These calculated values have been blurred a little, so none is exact

With approximate HSE06, we obtain for Hf on Al's site next to a vacancy of Al in rhombohedral perovskite LaAlO3 a binding energy (positive if they attract) (Fermi level at mid-gap) of 0.25 eV. Calculations on Mg on In's site next to a vacancy of In in bixbyite In2O3 with approximate HSE06 (remark: the host may rearrange around Mg_In–v_In(+1)) yield a (+1/0) level measured from the valence band maximum of 0.75 eV. Calculations on a complex of Al at a Ga site and Li at a Ga site in wurtzite GaN with approximate HSE06 yield a fixed-charge binding energy for Al_Ga(0) + Li_Ga(-1) → Al_Ga–Li_Ga(-1) of -0.34 eV. With approximate r2SCAN, we obtain for interstitial Cl atoms with charge -1 in SrTiO3 (tetragonal) a rate-limiting migration barrier (in all three dimensions) of 1.63 eV. With approximate r2SCAN, we obtain for the +2 state of Zn(i) in quartz-type GeO2 a migration enthalpy (along [0 0 1]) of 0.35 eV. Calculations on the nearest-neighbour pair of a single Lu atom replacing Hf and the F_i defect in monoclinic HfO2 with approximate HSE06 (remark: Lu_Hf–F_i(+1) can rearrange into a lower defect; the host may rearrange around Lu_Hf–F_i(+1); a lower state of Lu_Hf–F_i(+1) may be missing; Lu_Hf–F_i can rearrange into a lower defect; F_i(+1) can rearrange into a lower defect; F_i can rearrange into a lower defect) yield a fixed-charge binding energy (q = +1) of 0.95 eV. With approximate HSE06, we obtain for a nearest-neighbor pair of a H interstitial and W at a Hf site in HfZrO4 in Pc (an ordered alloy) a binding energy for W_Hf(-1) + H_i(-1) → W_Hf–H_i(-2) of 0.07 eV. With approximate r2SCAN, we obtain for Li on interstitial sites with charge +1 in BAs in F-43m (zinc-blende) a migration energy (in all three dimensions) of 1.07 eV. Calculations on Zn at a site normally held by Al with Zn at a site normally held by Al as its nearest neighbour in wurtzite AlN in P63mc with approximate HSE06 yield a ε(+1/0) − E_V of 0.6 eV. With approximate HSE06, we obtain for a complex of La on the Al sublattice and substitutional F on the O site at nearest-neighbour separation in α-Al2O3 a +2/+1 charge-state transition energy above the VBM of 0.48 eV. Calculations on Be at a site normally held by Ga and an interstitial Li atom side by side in β-Ga2O3 in C2/m with approximate HSE06 yield a neutral-state association energy of 3.82 eV. With approximate HSE06, we obtain for substitutional Sn on the Si sublattice beside Mg in place of one Si atom in alpha-quartz SiO2 in P3221 (remark: the host may rearrange around Mg_Si–Sn_Si(+2); the host may rearrange around Mg_Si–Sn_Si(0)) a position of the +2/0 level above the VBM of 0.36 eV. Calculations on substitutional N on the O site adjacent to one Li atom in place of a host Zn atom in wurtzite ZnO with approximate HSE06 (remark: at or just beyond a band edge in HSE06) yield a (-1/-2) level measured from the valence band maximum of 2.65 eV. With approximate HSE06, we obtain for Al substituting for Si as a nearest neighbour of F at a site normally held by O in hafnon, HfSiO4 a transition level above valence band (+1/0) of -0.09 eV. With approximate HSE06, we obtain for substitutional Sn on the Ga site and Li on the Zn sublattice on neighbouring sites in crystalline InGaZnO4, with Ga and Zn ordered in rows a +1/0 charge-state transition energy above the VBM of 0.38 eV. With approximate HSE06, we obtain for substitutional C on the Si sublattice next to a F interstitial in diamond cubic Si in Fd-3m a defect-pair binding energy for C_Si(0) + F_i(-1) → C_Si–F_i(-1) of 0.34 eV.